| Formula | Symmetry | Theory | Incompressibility [GPa] |
|---|---|---|---|
| monoclinic C2H7BaO8As | P21/c | ML-r2SCAN+rVV10 | 37.1 |
| rhombohedral Sb3TiO6 | R-3 | ML-r2SCAN+U | 45.2 |
| monoclinic AgIn2Ga5 | P21/m | ML-r2SCAN | 54 |
| tetragonal SrAu5Zn | I-4m2 | ML-r2SCAN | 100 |
| monoclinic ordered Fe3Sb0.75P0.25 | Pc | ML-r2SCAN | 122 |
| U2Nb | P6/mmm | ML-r2SCAN | 155 |
| rhombohedral Ca3Zn2Al7 | R-3m | ML-r2SCAN | 65 |
| Ba2Ta8Nb7O32 | R3 | ML-r2SCAN | 161 |